Surrogate-model predictions for materials that may not exist:

Within ML-r2SCAN meta-GGA, the interchange of one V atom and one Ag atom in AgTiVO5 (No. 11) (charge: 0) is found to have an energy cost of swapping two nearby atoms of 3.03 eV. Within ML-HSE06 + SOC, the In0.25Al0.75As0.375P0.625–InAsP (P fraction 0.3125) heterointerface on a (001) GaSb substrate (remark: this method failed a lab check) is found to have a VBM of In0.25Al0.75As0.375P0.625 relative to InAs0.6875P0.3125 of -0.14 eV. Within ML-r²SCAN+rVV10, amorphous Al37Te63 (remark: a learned potential made the glass) is found to have a density of 4.67 g/cm3. Na3As (sodium arsenide) (No. 176) was studied in ML-HSE06 hybrid DFT, where its estimated band gap equals 0.74 eV. InAs0.9375Sb0.0625/In0.3125Ga0.6875As0.3125Sb0.6875 on GaSb(001) was studied in ML-HSE06 + SOC (remark: this method failed a lab check), where its CBM of In0.3125Ga0.6875As0.3125Sb0.6875 relative to InAs0.9375Sb0.0625 equals 0.49 eV. Within an ML model of a dielectric-dependent hybrid + SOC, the β-AlIn0.5Ga0.5O3–β-(In0.125Ga0.875)2O3 heterointerface on a (−201) β-In0.25Ga1.75O3 substrate (remark: this method failed a lab check) is found to have a VBM of β-AlIn0.5Ga0.5O3 relative to β-In0.25Ga1.75O3 of 0.04 eV. the KTa0.5Nb0.5O3–Ba0.5Pb0.5ZrO3 heterointerface on a (001) Ba0.5Pb0.5Hf0.25Ti0.75O3 substrate was studied in an ML model of a dielectric-dependent hybrid + SOC (remark: this method failed a lab check), where its VBM of KTa0.5Nb0.5O3 relative to Ba0.5Pb0.5ZrO3 equals -0.71 eV. Within ML-r2SCAN meta-GGA, PrBi2O4I (No. 123) is found to have an optical dielectric constant of 6.10. A single aluminum impurity atom in P (phosphorus) (No. 64) was studied in ML-r²SCAN+rVV10, where its enthalpy of solution from the pure element equals 0.40 eV. Within ML-r²SCAN+rVV10, amorphous Al44Sb20Se36 (remark: a learned potential made the glass) is found to have a Young's modulus of 48.6 GPa. Y3Zn4Al7 (No. 12) was studied in ML-r2SCAN meta-GGA, where its ΔE_f equals -0.44 eV atom⁻¹. the Nb3Au(111)/tetragonal HfO2(001) contact was studied in ML-r²SCAN+rVV10 with HSE06 band edges (remark: this method failed a lab check), where its n-type Schottky barrier height equals 1.53 eV. amorphous germanium-tellurium (10 at.% Ge and 90 at.% Te) was studied in ML-r²SCAN+D3 (remark: a learned potential made the glass), where its estimated E_g (without band tails) equals 0.88 eV. Within ML-r2SCAN meta-GGA, MgNi8Au3C2 (No. 160) is found to have a ΔE_f of -0.01 eV atom⁻¹. A vacant O site in Re2O5(SO4)2 (No. 32) was studied in ML-r²SCAN with HSE06 band edges (remark: further charges may be stable), where its (+/0) level relative to the valence band maximum equals 2.21 eV. Within ML-r2SCAN meta-GGA, ScFe (No. 12) is found to have a room-temperature resistivity of 71 uOhm cm.